Surrogate-model predictions

compound; symmetry; case; functional; binding energy (positive if they attract) (Se_O(0) + K_i(-1) → Se_O–K_i(-1)) [eV]
ordered Hf0.5Zr0.5O2; No. 7; K_i-Se_O pair, chemically ordered alloy; ML-predicted HSE06; 0.51